{"formula": "BaSrIn2Se5", "sg": "Cc", "case": "evaluated at temperature T = 300 K", "xc": "ML-r2SCAN", "cutoff frequency for 50% of the phonon heat transport [cm⁻¹]": 25.4}
{"formula": "SrSb2F12", "sg": "P-1", "case": "at 300 K", "xc": "ML-r2SCAN+rVV10", "cutoff frequency for 50% of the phonon heat transport [cm⁻¹]": 43.7}
{"formula": "Rb3VS4", "sg": "I-43m", "case": "evaluated at temperature T = 300 K", "xc": "ML-r2SCAN+rVV10", "cutoff frequency for 50% of the phonon heat transport [cm⁻¹]": 31.1}
{"formula": "AgGaSeTe", "sg": "Cc", "case": "evaluated at temperature T = 300 K", "xc": "ML-r2SCAN", "cutoff frequency for 50% of the phonon heat transport [cm⁻¹]": 27.5}
{"formula": "Co2FeAu3O6", "sg": "C2/m", "case": "evaluated at temperature T = 300 K", "xc": "ML-r2SCAN+U", "cutoff frequency for 50% of the phonon heat transport [cm⁻¹]": 78.6}
{"formula": "MgHg2CdTe4", "sg": "I-42m", "case": "at 300 K", "xc": "ML-r2SCAN+rVV10", "cutoff frequency for 50% of the phonon heat transport [cm⁻¹]": 20.9}
{"formula": "Na4Sr2SiP4", "sg": "P21/m", "case": "evaluated at temperature T = 300 K", "xc": "ML-r2SCAN", "cutoff frequency for 50% of the phonon heat transport [cm⁻¹]": 39.9}
{"formula": "Ba8Mn8TeS7O4F8", "sg": "P-1", "case": "evaluated at temperature T = 300 K", "xc": "ML-r2SCAN", "cutoff frequency for 50% of the phonon heat transport [cm⁻¹]": 38.2}
{"formula": "Li6CdB4O10", "sg": "P-1", "case": "evaluated at temperature T = 300 K", "xc": "ML-r2SCAN", "cutoff frequency for 50% of the phonon heat transport [cm⁻¹]": 53.8}
{"formula": "SnAsSe", "sg": "P213", "case": "evaluated at temperature T = 300 K", "xc": "ML-r2SCAN", "cutoff frequency for 50% of the phonon heat transport [cm⁻¹]": 27.5}
{"formula": "TiFeRuSi", "sg": "F-43m", "case": "at 300 K", "xc": "ML-r2SCAN", "cutoff frequency for 50% of the phonon heat transport [cm⁻¹]": 153}
{"formula": "RaSr5O6", "sg": "C2/m", "case": "evaluated at temperature T = 300 K", "xc": "ML-r2SCAN", "cutoff frequency for 50% of the phonon heat transport [cm⁻¹]": 45.1}
{"formula": "CdC2SbO6", "sg": "P1", "case": "evaluated at temperature T = 300 K", "xc": "ML-r2SCAN+U", "cutoff frequency for 50% of the phonon heat transport [cm⁻¹]": 43.1}
{"formula": "Ra4U2V7Fe2O25", "sg": "Pc", "case": "at 300 K", "xc": "ML-r2SCAN+U", "cutoff frequency for 50% of the phonon heat transport [cm⁻¹]": 39.8}
{"formula": "Ca2HgCdSe4", "sg": "I-42m", "case": "evaluated at temperature T = 300 K", "xc": "ML-r2SCAN+rVV10", "cutoff frequency for 50% of the phonon heat transport [cm⁻¹]": 35.4}
{"formula": "YAsSe", "sg": "Pnma", "case": "evaluated at temperature T = 300 K", "xc": "ML-r2SCAN+rVV10", "cutoff frequency for 50% of the phonon heat transport [cm⁻¹]": 85.8}